Estimates, from a fitted model

For each compound: ML-estimated Debye temperature θ_D [kelvins]; ML-estimated volume per atom [Å^3]; ML-estimated melting temperature [kelvins]; ML-estimated formation enthalpy [eV/atom]; ML-estimated Young's modulus E [GPa]
SrGe₄Pt₂ | 240, 19.56, 1244, -0.61, 90
CuMoS (copper molybdenum sulfide) | 320, 15.22, 1366, -0.45, 140
Y₀.₈₈Sc₀.₁₂MnSi (yttrium scandium manganese silicide) | 410, 18.61, 1724, -0.65, 150
MnIrAs₃ (manganese iridium arsenide) | 330, 17.49, 1364, -0.44, 170
NdNi₂GeP | 380, 15.62, 1649, -0.90, 170
intermetallic Yb₀.₂La₀.₈Ga₂Rh₂ | 240, 18.40, 1527, -0.81, 100
Li₃SnHF₈ | 390, 10.48, 764, -2.78, 61
Sr0.985Ba0.0061Mn0.0009VO2.91 | 580, 11.37, 2303, -2.97, 230
CsSn₂As₂ (cesium tin arsenide) | 180, 31.9, 973, -0.39, 41
NbTaMnV₀.₈₅Au₀.₁₅ | 330, 15.54, 1809, -0.13, 200
intermetallic Fe₀.₈Cu₀.₂ | 380, 12.17, 1412, 0.08, 160
intermetallic Mo₇Hf₃ [P6₃/mmc, No. 194] | 340, 17.70, 2589, -0.08, 210
SrAs₂ (strontium arsenide) | 240, 25.9, 1307, -0.82, 59
NdRh₂S (neodymium rhodium sulfide) | 260, 17.97, 1768, -1.02, 120
Hf2.35Ni2Sn0.65 | 290, 17.05, 1793, -0.57, 180
Si₀.₉₈P₀.₀₂ [Fd3̄m, No. 227] | 610, 20.3, 1525, -0.06, 150
LuAgGe₄ (lutetium silver germanide) | 270, 19.71, 1049, -0.29, 100
intermetallic TlPtBi₂ | 130, 25.8, 762, -0.20, 52
ZrTaZnC | 410, 15.16, 2157, -0.64, 240
intermetallic ZrWTi | 250, 18.71, 2003, -0.05, 120
LaGdSi₃Rh₃Au | 310, 17.81, 1876, -0.95, 160
CeYP₃Rh | 330, 19.30, 1772, -1.34, 140
Sm₃Fe₅O₁₂ (samarium iron oxide) | 500, 12.23, 1825, -2.56, 180
CuPd₂Se₃.₉Te₀.₁ | 200, 20.0, 925, -0.29, 52
Mn3Sb2 | 230, 19.58, 1185, -0.16, 64
Y0.7Dy1.3Al3Si2 | 420, 19.09, 1589, -0.59, 150
FeAs2O4 | 310, 14.32, 929, -1.42, 56
intermetallic NbAgBe | 360, 14.45, 1556, -0.06, 190
Pr₂Ir₁.₉Ru₀.₁O₇ (praseodymium iridium ruthenium oxide) | 400, 12.55, 1824, -2.27, 180
SrPtP₃ (strontium platinum phosphide) | 320, 19.82, 1460, -0.90, 110
Ce₆S₁₀BPt₃ | 260, 21.9, 1781, -1.87, 90
Pd₃Tl₂Se₂ (palladium thallium selenide) [R3̄m, No. 166] | 170, 20.6, 913, -0.36, 60